{"compound": "CsGaF3 (cesium gallium fluoride)", "space_group": "Fm-3m", "method": "ML-r²SCAN+rVV10", "formation energy [eV per atom]": -2.81}
{"compound": "P6_3mc gallium nitride (11-20)/P6_3/mmc molybdenum diselenide (0001) heterostructure", "method": "ML-r²SCAN+rVV10 with HSE06 band edges", "valence offset (film less substrate) [eV]": -0.96}
{"compound": "SiTeS", "space_group": "P-1", "method": "ML-r²SCAN and r²SCAN+rVV10", "static dielectric constant": 6.49}
{"compound": "non-crystalline SnGeTe (atomic ratio Sn:Ge:Te = 17:24:59)", "method": "ML-r²SCAN with HSE06's shift", "remark": "a learned potential made the glass; this method failed a lab check", "estimated Tauc gap [eV]": 0.33}
{"compound": "MgZnHf2O6 (magnesium zinc hafnium oxide)", "space_group": "Pmc2_1", "method": "ML-r2SCAN", "bulk modulus [GPa]": 174}
{"compound": "intermetallic Y3ScMg4", "space_group": "P4/mmm", "method": "ML-r2SCAN", "plasma frequency [eV]": 3.16}
{"compound": "In0.625Al0.0625Ga0.3125P/Hg0.5Zn0.5Se0.6875Te0.3125, (001) orientation, at the in-plane lattice constant of ZnSe0.4375Te0.5625", "method": "ML-HSE06 + SOC", "remark": "this method failed a lab check", "electron barrier from the first layer into the second [eV]": -0.62}
{"compound": "R-3m Sr3P2O8 (0001)/R3m indium monoselenide (0001) heterostructure", "method": "ML-r²SCAN+rVV10 with HSE06 band edges", "valence offset (film less substrate) [eV]": -0.06}
{"compound": "a-CoBC (atomic ratio Co:B:C = 82:15:3)", "method": "ML-r2SCAN", "remark": "a learned potential made the glass", "formation energy [eV/atom]": 0.09}
{"compound": "Bi2MgS4 (bismuth magnesium sulfide)", "space_group": "P4/ncc", "method": "ML-PBEsol+U", "static dielectric constant": 44.4}
{"compound": "I4/m Hf5Te4 (100) contact to Pnma barium disilicate (100)", "method": "ML-r²SCAN+rVV10 with HSE06 band edges", "remark": "this method failed a lab check", "electron barrier [eV]": 3.08}
{"compound": "Mg2ZrSc6Ta3Fe12", "space_group": "F-43m", "system": "(111) face", "method": "ML-r2SCAN", "work function [eV]": 3.40}
{"compound": "F-43m CdTe(110) on I41/a SrMoO4(001)", "method": "ML-r²SCAN+rVV10", "remark": "this method failed a lab check", "work of separation [J/m²]": 0.32}
{"compound": "Hf5ScN5 (hafnium scandium nitride)", "space_group": "C2/m", "system": "(20-1) face", "method": "ML-r2SCAN", "work function [eV]": 2.65}
{"compound": "Cs2CrSb12", "space_group": "P63/mmc", "method": "ML-r2SCAN", "bulk modulus [GPa]": 22.9}
{"compound": "ZnAgAs4", "space_group": "C2/c", "system": "Si on As's site", "method": "ML-r²SCAN with HSE06 band edges", "remark": "further charges may be stable", "transition level above valence band (0/-1) [eV]": 0.02}